Estimated by a model fitted to DFT

Q: What does ML-r2SCAN+rVV10 give for cubic Laves phase NdPt2(111) deposited on cubic Si(110) (remark: this method failed a lab check: work of separation)?
A: The work of separation is 3.24 J/m².

Q: What does ML-r2SCAN+rVV10 give for tetragonal SrGa4(112) deposited on cubic Pd3Sn(100)?
A: The work of separation is 3.15 J/m².

Task: estimate the ML-r2SCAN+rVV10 result for P4/nmm TaMoN(001) on F-43m CuI(100) (remark: this method failed a lab check: work of separation).
Answer: work of separation 0.83 J/m²

Task: estimate the ML-r2SCAN+rVV10 result for AlB2-type ThNi2(10-10) deposited on zircon-type HfSiO4(101) (remark: this method failed a lab check: work of separation).
Answer: work of separation 1.71 J/m²

Task: estimate the ML-r2SCAN+rVV10 result for bcc Li(111) deposited on fcc Rh(111).
Answer: work of separation 2.76 J/m²

Q: What does ML-r2SCAN+rVV10 give for C49 ZrSi2(010) deposited on orthorhombic TcP3(100) (remark: this method failed a lab check: work of separation)?
A: The work of separation is 2.88 J/m².

Task: estimate the ML-r2SCAN+rVV10 result for tetragonal TiAlN2(110) [rock salt (100)] deposited on face-centered cubic Ag(100).
Answer: work of separation 1.37 J/m²

Q: What does ML-r2SCAN+rVV10 give for Cmmm Ta5B6(010) on P42/mnm NiF2(110) (remark: this method failed a lab check: work of separation)?
A: The work of separation is 1.42 J/m².

Q: What does ML-r2SCAN+rVV10 give for rhombohedral PdCoO2(01-15) deposited on α-W(110)?
A: The work of separation is 3.68 J/m².

Task: estimate the ML-r2SCAN+rVV10 result for cubic Laves phase YPt2(100) deposited on NaCl-type HoAs(100).
Answer: work of separation 1.97 J/m²

Task: estimate the ML-r2SCAN+rVV10 result for fluorite-type NiSi2(110) deposited on orthorhombic YAlO3(001) (remark: this method failed a lab check: work of separation).
Answer: work of separation 1.34 J/m²

Q: What does ML-r2SCAN+rVV10 give for P4/mmm MnIr(110) on P-3m1 MgCl2(0001) (remark: this method failed a lab check: work of separation)?
A: The work of separation is 0.29 J/m².

Q: What does ML-r2SCAN+rVV10 give for P63/mmc Re(0001) on P-4m2 AlInP2(001) [zincblende (100)] (remark: this method failed a lab check: work of separation)?
A: The work of separation is 2.54 J/m².

Q: What does ML-r2SCAN+rVV10 give for MAX-phase Zr2InN(0001) deposited on tetragonal TiAlN2(001) [rock salt (100)]?
A: The work of separation is 3.24 J/m².

Q: What does ML-r2SCAN+rVV10 give for α-CdP2(100) deposited on rhombohedral CaCN2(01-12)?
A: The work of separation is 0.66 J/m².

Task: estimate the ML-r2SCAN+rVV10 result for B2 HoRh(110) deposited on α-Mg3Sb2(01-11) (remark: this method failed a lab check: work of separation).
Answer: work of separation 1.57 J/m²

Task: estimate the ML-r2SCAN+rVV10 result for Ba(110) bonded to Ta-terminated 211 MAX-type Ta2AlC(0001) (remark: this method has passed no lab check, and failed one on pairs that react).
Answer: work of separation 1.93 J/m²

Q: What does ML-r2SCAN+rVV10 give for orthorhombic RuSb2(101) deposited on tetragonal Sr4As2O(001)?
A: The work of separation is 1.32 J/m².

Task: estimate the ML-r2SCAN+rVV10 result for trigonal Co2AlSi2(0001) deposited on α-Bi2Ti4O11(201) (remark: this method failed a lab check: work of separation).
Answer: work of separation 1.14 J/m²

Task: estimate the ML-r2SCAN+rVV10 result for P4/mmm MnPt(101) on P63/mmc Ru(10-11).
Answer: work of separation 4.55 J/m²

Task: estimate the ML-r2SCAN+rVV10 result for rhombohedral NaScO2(10-14) deposited on rhombohedral BaGeF6(10-10).
Answer: work of separation 0.38 J/m²

Q: What does ML-r2SCAN+rVV10 give for Fm-3m Au(110) on Pm-3m ScAl3(110)?
A: The work of separation is 3.88 J/m².

Q: What does ML-r2SCAN+rVV10 give for Pm-3m BaSnO3(110) on Ama2 Sr2GeSe4(010)?
A: The work of separation is 1.18 J/m².

Task: estimate the ML-r2SCAN+rVV10 result for Sr(111) bonded to fluorite-type BaF2(111) (remark: this method failed a lab check: a work of adhesion's change between two substrates).
Answer: work of separation 0.53 J/m²

Q: What does ML-r2SCAN+rVV10 give for I4/mmm MoSi2(101) on R3c LiTaO3(11-20) (remark: this method failed a lab check: work of separation)?
A: The work of separation is 1.42 J/m².

Task: estimate the ML-r2SCAN+rVV10 result for cubic TiN(100) deposited on B2 ErMg(100).
Answer: work of separation 2.03 J/m²

Task: estimate the ML-r2SCAN+rVV10 result for hexagonal Ni3N(0001) deposited on tetragonal CuAu(110).
Answer: work of separation 3.61 J/m²

Task: estimate the ML-r2SCAN+rVV10 result for α-GaGeTe(0001) deposited on orthorhombic Ag2BaSnS4(010).
Answer: work of separation 0.27 J/m²

Q: What does ML-r2SCAN+rVV10 give for rhombohedral PtTe(0001) deposited on orthorhombic CaSO4(100) (remark: this method failed a lab check: work of separation)?
A: The work of separation is 0.25 J/m².

Task: estimate the ML-r2SCAN+rVV10 result for Fm-3m SrF2(110) on Fm-3m NaCl(100).
Answer: work of separation 0.57 J/m²

Task: estimate the ML-r2SCAN+rVV10 result for Fm-3m PbS(110) on Pnma LaLuO3(001).
Answer: work of separation 1.08 J/m²

Task: estimate the ML-r2SCAN+rVV10 result for Fd-3m Ge(110) on Pnma SrZrO3(010).
Answer: work of separation 0.93 J/m²